SiSnS$_{4}$ in C2/m, monoclinic | ML-r2SCAN+rVV10 shifted to the HSE06 gap | refractive index at long wavelengths: 2.57